| compound | space group | method | estimated minimum direct energy gap [eV] |
|---|---|---|---|
| ScIn₃Ga₄O₁₂ | P1 | ML-HSE06 hybrid DFT | 3.79 |